Estimated by a model fitted to DFT

ML-predicted r²SCAN+rVV10 run on I4/mcm Fe2B(101) on Pm-3n Mo3Si(110) finished: work of separation = 4.88 J/m²
ML-predicted r²SCAN+rVV10 run on hexagonal PtSn(10-10)/δ-Ni2Si(101) stack finished: work of separation = 2.38 J/m²
ML-predicted r²SCAN+rVV10 run on hexagonal InGaO3(0001)/hexagonal WSe2(0001) stack finished: work of separation = 0.23 J/m²
ML-predicted r²SCAN+rVV10 run on tetragonal Pt3Ge(101)/hexagonal Ti2AlC(0001) stack finished: work of separation = 5.19 J/m²
ML-predicted r²SCAN+rVV10 run on cubic Laves phase PrPt2(100)/β-NaN3(01-12) stack (remark: this method failed a lab check: work of separation) finished: work of separation = 0.96 J/m²
ML-predicted r²SCAN+rVV10 run on B2 YAg(100)/γ′-Cu3Al(100) stack finished: work of separation = 2.76 J/m²
ML-predicted r²SCAN+rVV10 run on I4/mmm Ca4Sb2O(001) on P-31m CaSb2O6(10-12) finished: work of separation = 1.25 J/m²
ML-predicted r²SCAN+rVV10 run on Pm-3m FeRh(100) on P4mm BaTiO3(100) (remark: this method failed a lab check: work of separation) finished: work of separation = 2.44 J/m²
ML-predicted r²SCAN+rVV10 run on hexagonal Pt2Ge(10-10)/tetragonal InBi(001) stack finished: work of separation = 1.7 J/m²
ML-predicted r²SCAN+rVV10 run on P6/mmm NdGa2(0001) on Fd-3m LaRh2(110) finished: work of separation = 3.39 J/m²
ML-predicted r²SCAN+rVV10 run on tetragonal TiGa3(101)/bcc Li(100) stack finished: work of separation = 2.12 J/m²
ML-predicted r²SCAN+rVV10 run on hexagonal NbSi2(10-10)/cubic Yb(111) stack finished: work of separation = 2.63 J/m²